README: all listed values are machine-learned estimates of what the stated method would give and should not be cited as calculations or measurements. Some random noise has been added.

[ML-HSE06 hybrid DFT] The complex binding energy (positive if bound) for neutral pair from neutral constituents for a nearest-neighbor Na_{Si}–H_{C} pair in zinc blende SiC is 2.7 eV.
Note that the ML-HSE06 hybrid DFT binding energy Eb for neutral defects (> 0 is attractive) for Mo on Hf's site next to interstitial Pd in monoclinic HfO2 (P21/c) is 4.1 eV.
We consider H_C-Cl_i in 3C-SiC (F-43m), for which the ML-HSE06 hybrid DFT E_b (neutral pair from neutral constituents, > 0 is attractive) is 5.8 eV.
For the complex binding energy (positive if bound) for neutral defects for the H_{O}–Ba_{Hf} pair in m-HfO2, the ML-HSE06 hybrid DFT value is 2.18 eV.
The ML-HSE06 hybrid DFT result for the association energy (isolated defects minus complex) for neutral pair from neutral constituents of Te on As's site next to interstitial Cr in zinc-blende GaAs (F-43m) is 0.5 eV.
Applied to a defect pair of a substitutional Fe impurity at the Ga site and an In vacancy in CuAu-I ordered In₀.₅Ga₀.₅As (an ordered alloy), ML-HSE06 hybrid DFT gives the E_bind for neutral pair from neutral constituents (positive if bound) as 0.19 eV.
For a defect pair of a Si vacancy defect and Y substituting for Si (v_Si–Y_Si) in sinoite (disilicon dinitride oxide), we find the ML-HSE06 hybrid DFT pairing energy (neutral defects, positive = bound) to be about 3.9 eV.
In this work, the pair binding energy for neutral defects (energy released on pairing) for the hafnium-nitrogen pair (Hf<sub>i</sub>–N<sub>C</sub>) in cubic diamond (C) at the ML-HSE06 hybrid DFT level is 5.2 eV.
Method: ML-HSE06 hybrid DFT; property: binding energy (positive if they attract) (between neutral defects); structure: an interstitial chromium atom adjacent to hydrogen substituting for fluorine (Cr_i–H_F) in cubic CaF2; value: about 4.2 eV.
Next is tungsten-site tin complexed with interstitial zinc (Sn_W–Znᵢ) in 2H-WS₂ (P6₃/mmc), where ML-HSE06 hybrid DFT puts the E_bind (positive if bound) for neutral pair from neutral constituents at 1.4 eV.
We consider the (Cl_{C} + Au_{Si}) complex in zinc-blende SiC, for which the ML-HSE06 hybrid DFT pairing energy for neutral defects (> 0 is attractive) is about 3.85 eV.
With exchange and correlation described by ML-HSE06 hybrid DFT, the binding energy Eb (neutral pair from neutral constituents, > 0 is attractive) for Li at an interstitial site adjacent to a Hf-on-Al substitution in zinc blende AlAs is 0.53 eV.
The ML-HSE06 hybrid DFT binding energy of the complex (neutral pair from neutral constituents, > 0 is attractive) for a Be_In-Hf_Ga pair in CuAu-I ordered InGaAs2 (#115, atomically ordered alloy) is 1.0 eV.
Entry for the vacancy–Ni complex (VIn–NiGa) in CuAu-I ordered InGaAs2 (P-4m2, no. 115, ordered arrangement of the alloy atoms): ML-HSE06 hybrid DFT pair binding energy (positive if bound) for neutral pair from neutral constituents = 0.3 eV.
This section concerns Br on O's site next to interstitial Mo in monoclinic HfO2 (P21/c), whose binding energy Eb for neutral defects (> 0 is attractive) in ML-HSE06 hybrid DFT is about -0.2 eV.
Entry for a nearest-neighbor N_S–Naᵢ pair in tungstenite (WS₂) (P6₃/mmc): ML-HSE06 hybrid DFT E_bind (isolated defects minus complex) for neutral defects = 2.3 eV.
The ML-HSE06 hybrid DFT functional places the binding energy (positive if they attract) (between neutral defects) for the Si-Re pair (Si_Se–Re_Zn) in zinc-blende ZnSe (F4̄3m) at 3.59 eV.
